ML-r2SCAN+rVV10 with HSE06 band edges gives a Rb vacancy in BaBiHgRb (F-43m, cubic) (at the chemical potential limit most favorable to the defect) (remark: further charges may be stable) a formation energy ΔE$_f$ with the Fermi level at the center of the bandgap of 0.24 eV. ML-DFT (r2SCAN) gives amorphous Ge38Te24Se38 (remark: a learned potential made the glass) a static relative permittivity of 16.0. ML-DFT (r2SCAN) predicts that amorphous Si$_{20.6}$Y$_{8.5}$Al$_{4.3}$Ti$_{2.1}$O$_{64.5}$ (remark: a learned potential made the glass) has a predicted bandgap energy with band tails included of 3.59 eV. ML-r2SCAN+rVV10 predicts that amorphous Si$_{37}$Ba$_{4.1}$O$_{20.6}$N$_{38.3}$ (remark: a learned potential made the glass) has a density ρ of 3.19 g/cm^3. ML-DFT (r2SCAN) predicts that LaZn5Ga5 (Fddd) has an E$_{form}$ of -0.18 eV atom⁻¹. ML-r2SCAN+rVV10 gives the (211) surface of Ag$_6$AuNi (Pm-3, cubic) a work function Φ of 4.48 eV. ML-DFT (r2SCAN) gives Co$_8$Sc$_3$Zr (R3m, rhombohedral) a predicted VBM–CBM gap of 0.00 eV. ML-r2SCAN+rVV10 with HSE06 band edges predicts that FeSi(110)/Ga$_2$AsP(112) [zincblende (110)] has a VBO (film − the substrate) of 0.09 eV. ML-DFT (r2SCAN) predicts that amorphous arsenic-selenium-sulfur (22 at.% As, 68 at.% Se and 10 at.% S) (remark: a learned potential made the glass) has a static relative permittivity of 9.2. ML-r2SCAN+rVV10 gives CuMgPt (F-43m, cubic) an E$_{form}$ of -0.42 eV atom⁻¹. ML-r2SCAN+rVV10 with HSE06 band edges predicts that Au(111) on an AlGa$_3$N$_4$(010) [wurtzite (11-20)] substrate (remark: this method failed a lab check) has an electron injection barrier of 1.75 eV. ML-r2SCAN+D3 predicts that amorphous As43Ge16Se32Te9 (remark: a learned potential made the glass) has a predicted band gap excluding tail states of 1.38 eV. ML-DFT (r2SCAN) predicts that the (01-12) surface of Au$_6$Dy$_3$Ge$_3$Pt (R3m, rhombohedral) has a γ$_{surf}$ of 1.01 J m-2. ML-r2SCAN with HSE06 band edges gives the La$_3$In/AlN(10-10) contact (remark: this method failed a lab check) an electron injection barrier of 2.49 eV. ML-DFT (r2SCAN) gives MgO$_6$Sr$_2$W (P2$_1$/c, monoclinic) (calculated at 300 K) a monoisotopic lattice thermal conductivity of 3.09 W/mK. ML-r2SCAN with HSE06's shift gives amorphous Pb$_{33.9}$Mg$_{21.7}$O$_{22.2}$N$_{22.2}$ (remark: a learned potential made the glass; this method failed a lab check) a predicted E$_g$ (Tauc) of 2.23 eV. ML-r2SCAN+rVV10 gives amorphous tin-selenium (41 at.% Sn and 59 at.% Se) (remark: a learned potential made the glass) a ΔE$_f$ of -0.30 eV atom⁻¹. ML-r2SCAN+rVV10 with HSE06 band edges predicts that Pm-3m YMg(100) on F-43m ZnS(110), fit 2 (remark: this method failed a lab check) has an electron injection barrier of 1.13 eV. ML-DFT (r2SCAN) gives the HfO$_2$/HfTl interface, with 2 interfacial O atoms per nm² (remark: a learned potential made the glass) a W$_{sep}$ (unrelaxed) of 2.90 J m-2. ML-r2SCAN with HSE06 band edges gives the MgIn/diamond(100) contact (remark: this method failed a lab check) an electron injection barrier of 4.64 eV. ML-r2SCAN+rVV10 predicts that NiAl(110)/Ti-terminated Ti$_3$AlC$_2$(0001) (remark: this method failed a lab check) has a reversible work per unit area to separate the interface into two free surfaces of 4.16 J m-2. ML-r2SCAN with HSE06 band edges predicts that a C atom occupying an As lattice site in AgAsO$_6$Te (P-31c, trigonal) (remark: further charges may be stable) has a trap level E$_t$ − E$_v$ (+/0) of 0.21 eV. ML-HSE06+SOC predicts that the interface of AlGaN (43.75% Al) with InGaN (25% In) (substrate: In$_{0.3125}$Ga$_{0.6875}$N(0001)) (remark: this method failed a lab check) has a CBO (second layer − the first layer) of -0.95 eV. ML-hybrid DFT (HSE06) gives MgMn4O8 (P-1) a predicted VBM–CBM gap of 2.46 eV. ML-r2SCAN+rVV10 gives the (100) surface of O$_{10}$Sc$_2$Ta$_2$Te (P2$_1$/c, monoclinic) a VBM depth below vacuum of 6.75 eV. ML-r2SCAN+rVV10 predicts that Cs$_{20}$La$_9$Np$_5$S$_{40}$Y$_6$ (R-3m, rhombohedral) has an effective mass (holes) of 9.3 m₀. ML-r2SCAN, quasi-harmonic to first order gives SrCaO2 (R-3m) a mean linear thermal expansion coefficient at 300 K from r2SCAN of 12.6 ×10⁻⁶ K⁻¹. ML-hybrid DFT (HSE06) predicts that BiCa$_4$LaO$_{12}$Ta$_2$ (P1, triclinic) has a predicted VBM–CBM gap of 4.47 eV. ML-DFT (r2SCAN) gives InN$_3$Sc$_2$ (I4/mmm, tetragonal) a predicted VBM–CBM gap of 1.06 eV. ML-r2SCAN+rVV10 predicts that the (011) surface of Bi$_5$S$_{14}$U$_2$Y (P2$_1$/m, monoclinic) (from the bulk band edges) has a VBM depth below vacuum of 5.69 eV. ML-r2SCAN+rVV10 predicts that a dilute Si solute in Sb (R-3m) has an enthalpy of solution from the pure element of 0.69 eV. ML-r2SCAN+rVV10 with HSE06 band edges predicts that the TaN(100)/InSe monolayer contact (remark: this method failed a lab check) has an electron injection barrier of 0.59 eV.